Estimates for ideal, clean interfaces

Within ML-predicted r2SCAN+rVV10, I-42d ZnCN2(110) on C2/c BiO2(111) is found to have a work of separation of 0.7 J/m².
Within ML-predicted r2SCAN+rVV10, WSi2(001) [I4/mmm] with a Li(100) [Im-3m] overlayer is found to have a work of separation of 2.21 J/m².
P-3m1 ZrS2(0001) on Fm-3m ZrO2(111) was studied in ML-predicted r2SCAN+rVV10, where its work of separation equals 0.45 J/m².
Within ML-predicted r2SCAN+rVV10, TaNi2(110) [I4/mmm] with a Ti3AlC(111) [Pm-3m] overlayer is found to have a work of separation of 4.52 J/m².